Rough figures, taken from calculations and perturbed at random.

Note on vacancy-assisted diffusion of substitutional Si on Ni sites in cubic Ni (nickel) (Fm-3m, fcc): diffusivity activation energy EA with approximate DFT-r2SCAN is about 2.00 eV.
Method: approximate DFT-r2SCAN; property: diffusivity activation energy EA; structure: vacancy-assisted diffusion of substitutional vanadium on Mo sites in cubic Mo (molybdenum) (Im-3m, bcc); value: about 4.3 eV.
The approximate DFT-r2SCAN data give the diffusivity activation energy EA for vacancy-assisted diffusion of substitutional Al on Rh sites in cubic Rh (rhodium) (Fm-3m, fcc) as 3.4 eV.
For the diffusivity activation energy EA for vacancy-assisted diffusion of substitutional Mg on Ti sites in hexagonal Ti (titanium) (P6_3/mmc, hcp), the approximate DFT-r2SCAN value is 2.9 eV.
The table lists the approximate DFT-r2SCAN diffusivity activation energy EA for vacancy-assisted diffusion of substitutional vanadium on Ir sites in cubic Ir (iridium) (Fm-3m, fcc) as 4.79 eV.
For reference, the approximate DFT-r2SCAN diffusivity activation energy EA for vacancy-assisted diffusion of substitutional Si on Ag sites in cubic Ag (silver) (Fm-3m, fcc) is about 1.69 eV.
With approximate DFT-r2SCAN, the diffusivity activation energy EA for vacancy-assisted diffusion of substitutional Cr on Nb sites in cubic Nb (niobium) (Im-3m, bcc) is about 3.8 eV.
Within approximate DFT-r2SCAN, the diffusivity activation energy EA for vacancy-assisted diffusion of substitutional Cu on Mo sites in cubic Mo (molybdenum) (Im-3m, bcc) comes to about 4.61 eV.
With exchange and correlation described by approximate DFT-r2SCAN, the diffusivity activation energy EA for vacancy-assisted diffusion of substitutional Ag on Au sites in cubic Au (gold) (Fm-3m, fcc) is 0.71 eV.
Method: approximate DFT-r2SCAN; property: diffusivity activation energy EA; structure: vacancy-assisted diffusion of substitutional In on Ag sites in cubic Ag (silver) (Fm-3m, fcc); value: about 1.37 eV.
Question: For Ag migration by the vacancy mechanism in Ni (Fm-3m, fcc, on Ni's site, paired with a vacancy of Ni), what is the diffusivity activation energy EA in approximate DFT-r2SCAN? Answer: 2.10 eV.
Note on Ti migration by the vacancy mechanism in Nb (Im-3m, bcc, on Nb's site, paired with a vacancy of Nb): diffusivity activation energy EA with approximate DFT-r2SCAN is 3.69 eV.
The diffusivity activation energy EA for vacancy-assisted diffusion of substitutional Ti on Pt sites in cubic Pt (platinum) (Fm-3m, fcc) (remark: The lowest form has the vacancy as far from the guest as the definition allows, so they may repel, and be kept together only by the definition), according to approximate DFT-r2SCAN, is about 2.00 eV.
The entry for vacancy-assisted diffusion of substitutional Al on Au sites in cubic Au (gold) (Fm-3m, fcc) records the approximate DFT-r2SCAN diffusivity activation energy EA as 0.57 eV.
Based on approximate DFT-r2SCAN, the diffusivity activation energy EA for vacancy-assisted diffusion of substitutional Ge on Co sites in hexagonal Co (cobalt) (P6_3/mmc, hcp) is estimated at 2.07 eV.
Q: What is the approximate DFT-r2SCAN diffusivity activation energy EA for Ag migration by the vacancy mechanism in Ru (P63/mmc, hcp, on Ru's site, paired with a vacancy of Ru)? A: 4.38 eV.
